# Values estimated by a neural network (not simulated directly)

We ran ML-r2SCAN with HSE06 band edges on interstitial Se in Dy2OSe2 [P21/c] (in the growth that favours it most) (remark: further charges may be stable) and found that its formation energy with Fermi level in mid gap is 2.02 eV.
We ran ML-r2SCAN+rVV10 with HSE06 band edges on interstitial cesium in orthorhombic CsZnScSe<sub>2</sub>S [#63] (at the defect's most favorable μ limit) (remark: further charges may be stable) and found that its formation energy with Fermi level in mid gap is 3.34 eV.
We ran ML-r2SCAN with HSE06 band edges on a lithium monovacancy in tetragonal Li<sub>2</sub>ZnGeTe<sub>4</sub> [#82] (at the defect's most favorable μ limit) (remark: further charges may be stable) and found that its formation energy with Fermi level in mid gap is 0.35 eV.
When interstitial oxygen in triclinic Ni<sub>2</sub>P<sub>2</sub>O<sub>7</sub> [#2] (at the defect's most favorable μ limit) is calculated with ML-r2SCAN with HSE06 band edges (remark: further charges may be stable), the formation energy with Fermi level in mid gap is 2.81 eV.
When interstitial hydrogen in orthorhombic CuP<sub>2</sub>Se [#61] (at the defect's most favorable μ limit) is calculated with ML-r2SCAN+rVV10 with HSE06 band edges (remark: further charges may be stable), the formation energy with Fermi level in mid gap is 1.47 eV.
We ran ML-r2SCAN+rVV10 with HSE06 band edges on interstitial gold in monoclinic Cs<sub>2</sub>AuRh [#14] (at the defect's most favorable μ limit) (remark: further charges may be stable) and found that its formation energy with Fermi level in mid gap is 0.82 eV.
We ran ML-r2SCAN with HSE06 band edges on interstitial hydrogen in monoclinic SrCuScSe<sub>3</sub> [#11] (at the defect's most favorable μ limit) (remark: further charges may be stable) and found that its formation energy with Fermi level in mid gap is 1.86 eV.
When oxygen-site arsenic in monoclinic MgMoO<sub>4</sub> [#13] (at the defect's most favorable μ limit) is calculated with ML-r2SCAN with HSE06 band edges (remark: further charges may be stable), the formation energy with Fermi level in mid gap is 2.69 eV.
We ran ML-r2SCAN+rVV10 with HSE06 band edges on Sb on Sn's site in ZrSnS3 [Pnma] (in the growth that favours it most) (remark: further charges may be stable) and found that its formation energy with Fermi level in mid gap is 0.03 eV.
When cadmium-site gallium in monoclinic Zn<sub>2</sub>Cd<sub>2</sub>SSe<sub>3</sub> [#5] (at the defect's most favorable μ limit) is calculated with ML-r2SCAN+rVV10 with HSE06 band edges (remark: further charges may be stable), the formation energy with Fermi level in mid gap is -0.18 eV.
When Sc vacancy in BiSc3Te6 [Cm] (in the growth that favours it most) is calculated with ML-r2SCAN+rVV10 with HSE06 band edges (remark: further charges may be stable), the formation energy with Fermi level in mid gap is 0.27 eV.
We ran ML-r2SCAN+rVV10 with HSE06 band edges on mercury-site sodium in monoclinic Mg<sub>6</sub>Hg<sub>3</sub>B<sub>2</sub>Se<sub>12</sub> [#9] (at the defect's most favorable μ limit) (remark: further charges may be stable) and found that its formation energy with Fermi level in mid gap is 0.48 eV.
When interstitial zinc in orthorhombic GaVO<sub>4</sub> [#63] (at the defect's most favorable μ limit) is calculated with ML-r2SCAN with HSE06 band edges (remark: further charges may be stable), the formation energy with Fermi level in mid gap is 0.54 eV.
When S on P's site in Na3BP2 [P21/c] (in the growth that favours it most) is calculated with ML-r2SCAN with HSE06 band edges (remark: further charges may be stable), the formation energy with Fermi level in mid gap is 1.78 eV.
We ran ML-r2SCAN with HSE06 band edges on Br on Te's site in Zn2Te3O8 [C2/c] (in the growth that favours it most) (remark: further charges may be stable) and found that its formation energy with Fermi level in mid gap is 1.86 eV.
We ran ML-r2SCAN+rVV10 with HSE06 band edges on tellurium-site antimony in α-GaGeTe (at the defect's most favorable μ limit) (remark: further charges may be stable) and found that its formation energy with Fermi level in mid gap is 0.19 eV.
When tin-site vanadium in rhombohedral MgSnO<sub>3</sub> [#161] (at the defect's most favorable μ limit) is calculated with ML-r2SCAN with HSE06 band edges (remark: further charges may be stable), the formation energy with Fermi level in mid gap is -0.02 eV.
When interstitial hydrogen in monoclinic AgLiBeGeTe<sub>4</sub> [#7] is calculated with an ML model of the study of a defect (r2SCAN, against HSE06's band edges) (remark: further charges may be stable), the defect's formation energy in mid-gap, under the growth that favours it is 1.76 eV.
When a hafnium monovacancy in monoclinic RbCuHfSe<sub>3</sub> [#11] (at the defect's most favorable μ limit) is calculated with ML-r2SCAN with HSE06 band edges (remark: further charges may be stable), the formation energy with Fermi level in mid gap is 1.22 eV.
We ran ML-r2SCAN with HSE06 band edges on interstitial selenium in tetragonal HgSrSe<sub>2</sub> [#122] (at the defect's most favorable μ limit) (remark: further charges may be stable) and found that its formation energy with Fermi level in mid gap is 0.90 eV.
When the point defect Cl_i in Cs2Te6UY2 [No. 12] (growth conditions most conducive to defect formation) is calculated with ML-r2SCAN+rVV10 with HSE06 band edges (remark: further charges may be stable), the formation energy with Fermi level in mid gap is 1.21 eV.
We ran ML-r2SCAN with HSE06 band edges on an aluminum monovacancy in monoclinic Al<sub>2</sub>Si<sub>2</sub>O<sub>7</sub> [#12] (at the defect's most favorable μ limit) (remark: further charges may be stable) and found that its formation energy with Fermi level in mid gap is 2.81 eV.
When chromium-site calcium in orthorhombic Rb<sub>2</sub>Cr<sub>7</sub>Cd<sub>8</sub>O<sub>30</sub> [#63] (at the defect's most favorable μ limit) is calculated with ML-r2SCAN with HSE06 band edges (remark: further charges may be stable), the formation energy with Fermi level in mid gap is 4.79 eV.
When F on Te's site in BaTe4O9 [C2/c] (in the growth that favours it most) is calculated with ML-r2SCAN with HSE06 band edges (remark: further charges may be stable), the formation energy with Fermi level in mid gap is 1.76 eV.